Calculated results with some random noise added

[approximate DFT-HSE06] 4H-SiC, (Ga_Si + Ga_Si) complex: ε(-1/-2) − Ev = 0.24 eV
[approximate DFT-HSE06] Si (Fd-3m), Se migration by the vacancy mechanism, diamond-cubic, on Si's site, paired with a vacancy of Si, charge 0, unpaired electrons: 2 (remark: If the spin changes on the way, to 0 unpaired electrons, the barrier in r2SCAN could be as low as 2.00 eV; If the spin changes on the way, to 0 unpaired electrons, the barrier in HSE06 could be as low as 2.01 eV): 3D migration energy barrier Em = 2.13 eV
[approximate DFT-HSE06] beta-Ga2O3 (C2/m), S on O's site next to a vacancy of Ga (remark: S_O–v_Ga(+3) can rearrange into a lower defect; S_O–v_Ga can rearrange into a lower defect): ε(+3/0) − Ev = 2.72 eV
[approximate DFT-HSE06] α-quartz SiO₂, (Zr_Si + Hᵢ) complex: pairing energy (Zr_Si× + Hᵢ• -> (Zr_Si–Hᵢ)•, positive = bound) = 0.02 eV